Estimated by a model fitted to DFT

Within ML-r2SCAN+rVV10, L21 Co<sub>2</sub>FeAl(111) deposited on cubic LaRh<sub>2</sub>(111) is found to have an ideal work of separation of 3.07 J/m2.
Within ML-r2SCAN+rVV10, Pm-3m NbO(100) on P4/nmm LaOF(100) (remark: this method failed a lab check: work of separation) is found to have an ideal work of separation of 1.32 J/m2.
rhombohedral CuRhO<sub>2</sub>(10-11) deposited on cubic GaN(110) was studied in ML-r2SCAN+rVV10, where its ideal work of separation equals 2.15 J/m2.
orthorhombic AlGaN<sub>2</sub>(100) [wurtzite (11-20)] deposited on cubic LiBr(110) was studied in ML-r2SCAN+rVV10, where its ideal work of separation equals 0.9 J/m2.